Machine-learning estimates, not calculations

monoclinic Nb2O5(001) covered by trigonal ZrSe2(0001) | ML-predicted r2SCAN+rVV10 | work of separation: 0.21 J/m²
I4/mmm HfH2(101) on P6/mmm YbSi2(10-11) | ML-predicted r2SCAN+rVV10 | work of separation: 1.7 J/m²
Fm-3m LiF(100) on I-42m Cu2HgGeS4(001) | ML-predicted r2SCAN+rVV10 | work of separation: 0.28 J/m²
monoclinic ZrSe3(001) covered by monoclinic BiO2(100) | ML-predicted r2SCAN+rVV10 | work of separation: 0.23 J/m²
P63/mmc Ta4AlC3(0001) on Fddd RuAl2(001) | ML-predicted r2SCAN+rVV10 (remark: this method failed a lab check: work of separation) | work of separation: 4.43 J/m²
cubic SrZrO3(110) covered by Cu3Au-type PaIr3(100) | ML-predicted r2SCAN+rVV10 (remark: this method failed a lab check: work of separation) | work of separation: 1.95 J/m²
Ti(0001)–CoSi(001) (FeSi type) interface | ML-predicted r2SCAN+rVV10 (remark: this method has passed no lab check, and failed one on pairs that react) | work of separation: 4.62 J/m²
Pm-3m TaIr3(100) on P43212 Cu2S(101) | ML-predicted r2SCAN+rVV10 (remark: this method failed a lab check: work of separation) | work of separation: 3.32 J/m²
CaFe2O4-type SrIn2O4(100) covered by fcc Ag(100) | ML-predicted r2SCAN+rVV10 (remark: this method failed a lab check: work of separation) | work of separation: 1.51 J/m²
Cmmm Ta5B6(010) on R-3m RbLaSe2(10-14) | ML-predicted r2SCAN+rVV10 (remark: this method failed a lab check: work of separation) | work of separation: 1.13 J/m²
tetragonal MgF2(110) covered by hexagonal InGaO3(10-10) | ML-predicted r2SCAN+rVV10 | work of separation: 0.62 J/m²
P63/mmc GaS(0001) on Cc Cu2GeS3(010) | ML-predicted r2SCAN+rVV10 | work of separation: 0.21 J/m²
cubic Li3Sb(111) covered by CsCl-type PrHg(111) | ML-predicted r2SCAN+rVV10 (remark: this method failed a lab check: work of separation) | work of separation: 1.17 J/m²
Pm-3m Na3OCl(100) on R-3m RbTbSe2(0001) | ML-predicted r2SCAN+rVV10 | work of separation: 0.41 J/m²
hexagonal BeO(11-20) covered by orthorhombic Pd2B(010) | ML-predicted r2SCAN+rVV10 (remark: this method failed a lab check: work of separation) | work of separation: 0.81 J/m²
P-3m1 Ge2As2Te5(0001) on R-3m KYS2(0001) | ML-predicted r2SCAN+rVV10 | work of separation: 0.26 J/m²
WC-type MoP(10-10) covered by L12 HfIr3(100) | ML-predicted r2SCAN+rVV10 | work of separation: 4.92 J/m²
Pb(111)–WB(112) (α-MoB type) interface | ML-predicted r2SCAN+rVV10 (remark: this method has passed no lab check, and failed one on pairs that react) | work of separation: 1.55 J/m²
orthorhombic SrSi6N8(010) covered by rutile IrO2(100) | ML-predicted r2SCAN+rVV10 (remark: this method failed a lab check: work of separation) | work of separation: 2.52 J/m²
C40 TaGe2(10-10) covered by bcc Ta(110) | ML-predicted r2SCAN+rVV10 | work of separation: 3.76 J/m²
P21212 Pd7Se4(110) on P63/mmc Nb2GaC(0001) | ML-predicted r2SCAN+rVV10 | work of separation: 4.19 J/m²
tetragonal Zr2Ni(211) covered by CrB-type NiB(010) | ML-predicted r2SCAN+rVV10 | work of separation: 4.03 J/m²
orthorhombic Ca2SnO4(010) covered by trigonal TiTe2(0001) | ML-predicted r2SCAN+rVV10 (remark: this method failed a lab check: work of separation) | work of separation: 0.46 J/m²
cubic BP(111)A covered by cubic GaN(111)B | ML-predicted r2SCAN+rVV10 | work of separation: 5 J/m²
rhombohedral LaAlO3(01-12) covered by cubic HfRu(110) | ML-predicted r2SCAN+rVV10 (remark: this method failed a lab check: work of separation) | work of separation: 1.79 J/m²
tetragonal FeNi(100) covered by C40 TaGe2(10-11) | ML-predicted r2SCAN+rVV10 | work of separation: 3.58 J/m²
Al(111) on MoN(10−11) (δ-MoN structure) | ML-predicted r2SCAN+rVV10 (remark: this method has passed no lab check, and failed one on pairs that react) | work of separation: 2.97 J/m²
CaFe2O4-type SrIn2O4(001) covered by fluorite CaF2(110) | ML-predicted r2SCAN+rVV10 | work of separation: 1.13 J/m²
Pnma Cr3C2(001) on Pm-3m TbMg(110) | ML-predicted r2SCAN+rVV10 | work of separation: 3.21 J/m²
cubic RbCl(110) covered by B2 TbMg(110) | ML-predicted r2SCAN+rVV10 (remark: this method failed a lab check: work of separation) | work of separation: 0.47 J/m²
cubic ScPd3(111) covered by trigonal PtSe2(0001) | ML-predicted r2SCAN+rVV10 | work of separation: 1.62 J/m²
Pnma Cr3C2(001) on P63/mmc CuAlO2(10-10) | ML-predicted r2SCAN+rVV10 (remark: this method failed a lab check: work of separation) | work of separation: 1.61 J/m²